Estimated by a model fitted to DFT

BAs (boron arsenide) in F4̄3m, vacancy-assisted diffusion of substitutional lithium on boron sites, zinc-blende, 3- charge state by estimated r2SCAN -> migration barrier 3.53 eV
alpha-quartz silica in P3₂21, (Vac_O–Kᵢ) defect complex by ML-predicted HSE06 (remark: shallow levels aren't counted) -> (+3/+1) CTL above the VBM 1.79 eV
rhombohedral lanthanum aluminate, (Re_La–Sc_La) defect complex by ML-predicted HSE06 -> pair binding energy ((Re_La–Sc_La)⁻³ formed from Re_La⁻³ + Sc_La⁰, positive if bound) 0.17 eV
wurtzite GaN in P63mc, B on Ga's site next to Br on N's site by ML-estimated HSE06 -> pair binding energy ((B_Ga–Br_N)⁺² formed from B_Ga⁰ + Br_N⁺², positive if bound) 1.09 eV
ordered In₀.₅Ga₀.₅As in P4̄m2, diffusion of interstitial tungsten, ordered zinc-blende, 3+ charge state by ML-HSE06 -> migration barrier 1.33 eV
sapphire (alumina), (Vac_Al–Oᵢ) defect complex by ML-HSE06 -> pair binding energy ((Vac_Al–Oᵢ)⁻¹ formed from Vac_Al⁻¹ + Oᵢ⁰, positive if bound) 2.64 eV
monoclinic zirconia, (Cu_Zr–P_Zr) defect complex by ML-predicted HSE06 (remark: shallow levels aren't counted) -> (−2/−4) CTL above the VBM 4.63 eV
monoclinic hafnium oxide in P2₁/c, (Br_O–Re_Hf) defect complex by estimated HSE06 -> pair binding energy (Fermi level at the conduction band minimum, positive if bound) 1.24 eV
diamond-cubic Ge in Fd-3m, Al on Ge's site next to In on Ge's site by ML-estimated HSE06 -> pair binding energy ((Al_Ge–In_Ge)⁻² formed from Al_Ge⁻¹ + In_Ge⁻¹, positive if bound) -0.64 eV
beta-Ga2O3 in C2/m, Cu on Ga's site next to Sn on Ga's site by surrogate HSE06 -> pair binding energy (Fermi level in the middle of the gap, positive if bound) 0.49 eV
Y₂O₃ (yttrium oxide) in Ia3̄, vacancy-assisted diffusion of substitutional boron on yttrium sites, bixbyite, 3- charge state by ML-predicted r2SCAN -> migration barrier 2.15 eV
diamond cubic Si in Fd-3m, interstitial Fe next to interstitial Mn by surrogate HSE06 -> pair binding energy (Fermi level at the valence band maximum, positive if bound) -0.17 eV
zinc-blende GaAs in F-43m, Ta on Ga's site next to interstitial Ni by ML-HSE06 -> pair binding energy ((Ta_Ga–Niᵢ)⁺¹ formed from Ta_Ga⁺¹ + Niᵢ⁰, positive if bound) 0.21 eV
TiO₂ (titanium dioxide) in I4₁/amd, diffusion of interstitial vanadium, anatase, 2+ charge state by ML-predicted r2SCAN -> migration barrier 1.19 eV
zinc-blende Si₀.₅Ge₀.₅ in F4̄3m, (Mg_Ge–P_Si) defect complex, modeled as an ordered alloy by ML-predicted HSE06 (remark: shallow levels aren't counted) -> (+1/−1) CTL above the VBM 0.04 eV
ordered Hf₀.₅Zr₀.₅O₂ in Pc, (F_O–Sc_Zr) defect complex, modeled as an ordered alloy by estimated HSE06 -> pair binding energy ((F_O–Sc_Zr)⁺¹ formed from F_O⁺¹ + Sc_Zr⁰, positive if bound) 0.22 eV
2H-WS2 in P63/mmc, F on S's site next to Ge on W's site by ML-predicted HSE06 (remark: shallow levels aren't counted) -> (0/−1) CTL below the CBM 1.43 eV
4H-silicon carbide, (Al_Si–Zn_C) defect complex by ML-predicted HSE06 -> pair binding energy ((Al_Si–Zn_C)⁰ formed from Al_Si⁻¹ + Zn_C⁺¹, positive if bound) 1.01 eV
2H-molybdenum disulfide, (Mg_Mo–Sn_Mo) defect complex by ML-predicted HSE06 -> pair binding energy (Fermi level in the middle of the gap, positive if bound) 0.25 eV
cubic scandium oxide, (Nb_Sc–Mnᵢ) defect complex by surrogate HSE06 (remark: shallow levels aren't counted) -> (+6/+5) CTL above the VBM 0.56 eV
ZnS (zinc sulfide) in F4̄3m, diffusion of interstitial nickel, zinc-blende, 2+ charge state by ML-HSE06 -> migration barrier 0.73 eV
sinoite (disilicon dinitride oxide), (Se_N–Vac_N) defect complex by ML-HSE06 -> pair binding energy ((Se_N–Vac_N)⁻² formed from Se_N⁻¹ + Vac_N⁻¹, positive if bound) 0.74 eV
ZnO (zinc oxide), (Nb_Zn–Clᵢ) defect complex by ML-estimated HSE06 -> pair binding energy ((Nb_Zn–Clᵢ)⁺⁴ formed from Nb_Zn⁺³ + Clᵢ⁺¹, positive if bound) -1.3 eV
hafnon (hafnium silicate), (Mn_Hf–Beᵢ) defect complex by ML-estimated HSE06 (remark: shallow levels aren't counted) -> (+3/+2) CTL below the CBM 7.07 eV